ML estimates for known or invented materials (not simulated directly)

When monolayer GaS on Ti(10-11) is calculated with ML-r2SCAN+rVV10, the ideal work of separation (unrelaxed) is 6.29 J m⁻².
When monolayer PbI2 on Zr(0001) is calculated with ML-r2SCAN+rVV10, the ideal work of separation (unrelaxed) is 2.90 J m⁻².
We ran ML-r2SCAN+rVV10 on monolayer α-In2Se3 (tetrahedral In down) on NiSi2(111) and found that its ideal work of separation (unrelaxed) is 0.29 J m⁻².
When the vanadium nitride (100)/single-layer molybdenum disulfide junction is calculated with ML-r2SCAN+rVV10, the ideal work of separation (unrelaxed) is 0.68 J m⁻².
When the ruthenium aluminide (110)/single-layer phosphorene junction is calculated with ML-r2SCAN+rVV10, the ideal work of separation (unrelaxed) is 3.83 J m⁻².
We ran ML-r2SCAN+rVV10 on the ruthenium (101̄0)/single-layer MoSSe (S side down) junction and found that its ideal work of separation (unrelaxed) is 1.81 J m⁻².
When monolayer ZrS3 on ZrN(100) is calculated with ML-r2SCAN+rVV10, the ideal work of separation (unrelaxed) is 2.98 J m⁻².
We ran ML-r2SCAN+rVV10 on the magnesium (0001)/single-layer α-In₂Se₃ (tetrahedral indium down) junction and found that its ideal work of separation (unrelaxed) is 1.00 J m⁻².
We ran ML-r2SCAN+rVV10 on monolayer GaS on WSi2(110) and found that its ideal work of separation (unrelaxed) is 0.63 J m⁻².
We ran ML-r2SCAN+rVV10 on monolayer h-BN on Pd(110) and found that its ideal work of separation (unrelaxed) is 0.74 J m⁻².
We ran ML-r2SCAN+rVV10 on the tantalum nitride (110)/single-layer zirconium diselenide junction and found that its ideal work of separation (unrelaxed) is 1.82 J m⁻².
When monolayer antimonene on Cu(100) is calculated with ML-r2SCAN+rVV10, the ideal work of separation (unrelaxed) is 1.25 J m⁻².
When the rhodium (111)/single-layer WSSe (S side down) junction is calculated with ML-r2SCAN+rVV10, the ideal work of separation (unrelaxed) is 1.43 J m⁻².
We ran ML-r2SCAN+rVV10 on the silver (110)/single-layer arsenene junction and found that its ideal work of separation (unrelaxed) is 0.84 J m⁻².
We ran ML-r2SCAN+rVV10 on the niobium disulfide/single-layer bismuth oxyiodide junction and found that its ideal work of separation (unrelaxed) is 0.25 J m⁻².
We ran ML-r2SCAN+rVV10 on monolayer phosphorene on Mo(110) and found that its ideal work of separation (unrelaxed) is 4.83 J m⁻².